Estimated by a model fitted to DFT

We ran ML-HSE06 on a complex of silicon in place of one hafnium atom and a nitrogen atom at an interstitial site in HfZrO4 (Pc) (an ordered alloy) and found that its binding energy (positive if they attract) (Fermi level at mid-gap) is 1.06 eV.